Q: What does ML-r2SCAN+rVV10 give for the SrSnO3 (010)/Cu3PSe4 (010) interface (remark: this method failed a lab check)?
A: The work of separation is 0.74 J/m².

Task: estimate the ML-r2SCAN+rVV10 result for the TaP (001)/YB4 (110) interface (remark: this method failed a lab check).
Answer: work of separation 4.43 J/m²

Task: estimate the ML-r2SCAN+rVV10 result for the InGaP2 (001) [zincblende (100)]/AgCuS (010) interface (remark: this method failed a lab check).
Answer: work of separation 0.96 J/m²

Task: estimate the ML-r2SCAN+rVV10 result for the NiAl (110)/Mo3Te4 (10-11) interface (remark: this method failed a lab check).
Answer: work of separation 1.14 J/m²

Q: What does ML-r2SCAN+rVV10 give for I41/amd YSi2(001) on Fm-3m Li2Se(111) (remark: this method failed a lab check)?
A: The work of separation is 0.41 J/m².

Q: What does ML-r2SCAN+rVV10 give for the Pt (111)/La2O2Te (103) interface (remark: this method failed a lab check)?
A: The work of separation is 1.74 J/m².

Q: What does ML-r2SCAN+rVV10 give for P63/mmc Tl(0001) on P42/mnm SnO2(100), fit 2 (remark: this method failed a lab check)?
A: The work of separation is 0.86 J/m².

Task: estimate the ML-r2SCAN+rVV10 result for the Sc3InN (100)/Ca4Al6O13 (100) interface (remark: this method failed a lab check).
Answer: work of separation 1.47 J/m²

Q: What does ML-r2SCAN+rVV10 give for the NaN3 (01-12)/V3B4 (001) interface (remark: this method failed a lab check)?
A: The work of separation is 1.86 J/m².

Q: What does ML-r2SCAN+rVV10 give for the NbAs (001)/RbTmO2 (10-14) interface, lattice match 2 (remark: this method failed a lab check)?
A: The work of separation is 1.24 J/m².

Task: estimate the ML-r2SCAN+rVV10 result for the MgSe (100)/trigonal SiO2 (10-10) interface (remark: this method failed a lab check).
Answer: work of separation 1.75 J/m²

Task: estimate the ML-r2SCAN+rVV10 result for the ZrSi2 (010)/Re (10-11) interface, lattice match 3 (remark: this method failed a lab check).
Answer: work of separation 5.31 J/m²

Task: estimate the ML-r2SCAN+rVV10 result for the KF (100)/Rh2O3 (001) interface (remark: this method failed a lab check).
Answer: work of separation 0.70 J/m²

Task: estimate the ML-r2SCAN+rVV10 result for the TaAs2 (10-1)/LaNi2 (111) interface (remark: this method failed a lab check).
Answer: work of separation 2.52 J/m²

Q: What does ML-r2SCAN+rVV10 give for the AlGaN2 (010) [wurtzite (10-10)]/Ti2AlN (0001) interface (remark: this method failed a lab check)?
A: The work of separation is 4.19 J/m².

Q: What does ML-r2SCAN+rVV10 give for the PbI2 (0001) [4H polytype]/Si (111) interface, lattice match 2 (remark: this method failed a lab check)?
A: The work of separation is 0.51 J/m².